compound	space group	system	functional	remark	result
amorphous Hf70Mg20Si10 oxide	-	-	ML-r²SCAN+rVV10	a learned potential made the glass	formation energy -3.5 eV/atom
Ca₂LuSbO₆	R-3, #148	-	ML-DFT (r2SCAN)	-	electron effective mass 0.5 m_e
Ti7C6Au	R-3	-	ML-DFT (r2SCAN)	-	bulk modulus 223 GPa
Zn3AlAs3	P63mc	(10-11) surface	ML-r²SCAN+rVV10	-	ionization potential 4.8 eV
MoFe2Be	Fm-3m	(110) surface	ML-DFT (r2SCAN)	-	work function 4.7 eV
CuZn₁₄CdO₁₆	Pmmm, #47	-	ML-r²SCAN+U	-	formation energy -1.5 eV/atom
Pm-3m HoRh(110) on P4/nmm LaSF(001)	-	-	ML-r²SCAN+rVV10	this method failed a lab check	work of separation 1.5 J/m²
ScNiSi on Si(001), with segregated La	-	-	ML-r²SCAN with HSE06 band edges	this method failed a lab check	electron barrier 0.2 eV
Mg₇Ge₉O₂₄	P2, #3	-	ML-hybrid DFT (HSE06)	-	predicted band gap 2.8 eV
Hg₂ZnS₃	Cmc2₁, #36	Pd_{Hg}, at the chemical potential limit most favorable to the defect	ML-r²SCAN with HSE06 band edges	further charges may be stable	formation energy with Fermi level in mid gap 1.1 eV
Zr₂Ge₃Ga	R-3m, #166	(11-20) surface plane	ML-DFT (r2SCAN)	-	surface energy 1.2 J/m2
TiTc (110) [Pm-3m] on top of AcOCl (001) [P4/nmm]	-	-	ML-r²SCAN+rVV10	this method failed a lab check	work of separation 0.8 J/m²
GdAlO₃ (001) [Pnma] with a CdAs₂ (100) [I4₁22] overlayer	-	-	ML-r²SCAN+rVV10 with HSE06 band edges	4f levels left out	valence offset (film less substrate) 3.1 eV
SrO (100) [Fm-3m] on top of ZnGeAs₂ (101) [I-42d]	-	-	ML-r²SCAN+rVV10	this method failed a lab check	work of separation 0.6 J/m²
Ta5Si3 on H-terminated diamond(111)	-	-	ML-r²SCAN with HSE06 band edges	this method failed a lab check	electron barrier 4.8 eV
BeAl₂Se₄	I-4, #82	(121) surface plane	ML-r²SCAN+rVV10	-	ionization potential 6.1 eV
PbSn₂Ge	I-42d, #122	(103) surface plane	ML-r²SCAN+rVV10	-	work function 4.3 eV
Ti₅₆Mo₁₁N₃₃ glass (at.%)	-	-	ML-DFT (r2SCAN)	a learned potential made the glass; the modulus is about 15% above a fully relaxed glass's	Young's modulus 200 GPa
C₆H₁₃F₃PSe	Cc, #9	-	ML-hybrid DFT (HSE06)	-	predicted band gap 4.3 eV
La in Pt at 600 K	-	-	ML-DFT (r2SCAN)	-	free energy of segregation to grain boundaries -1.4 eV
ZrCrPt₆	P4/mmm, #123	(100) surface plane	ML-DFT (r2SCAN)	-	work function 4.9 eV
Pd₂MnAl	I4mm, #107	neutral V_{Mn}, Mn-rich	ML-DFT (r2SCAN)	-	formation energy 1.1 eV
Ge₃₈Sb₆₂ glass (at.%)	-	-	ML-r²SCAN+D3	a learned potential made the glass	predicted gap without tail states 1.1 eV
KS₂O₃	Cc, #9	(201) surface plane	ML-r²SCAN+rVV10	-	ionization potential 5.8 eV